Q: What does ML-r2SCAN+rVV10 give for Tb5CoSb2 (space group Pnma)?
A: The plasma energy is 1.48 eV.

Task: estimate the ML-DFT (r2SCAN) result for HfZrTa2Nb4C4N4 (space group I4/mmm).
Answer: plasma energy 6.61 eV

Q: What does ML-DFT (r2SCAN) give for Sc6Co2Ag (space group Immm)?
A: The plasma energy is 1.47 eV.

Task: estimate the ML-DFT (r2SCAN) result for SrAg3In (space group Cm).
Answer: plasma energy 4.30 eV

Q: What does ML-DFT (r2SCAN) give for Ca6Pt2Au (space group Immm)?
A: The plasma energy is 2.48 eV.

Q: What does ML-DFT (r2SCAN) give for ZrSiSn2 (space group P-3c1)?
A: The plasma energy is 4.53 eV.

Task: estimate the ML-DFT (r2SCAN) result for SrLaAl (space group Cmcm).
Answer: plasma energy 2.24 eV

Q: What does ML-DFT (r2SCAN) give for VAlGe (space group Fdd2)?
A: The plasma energy is 2.95 eV.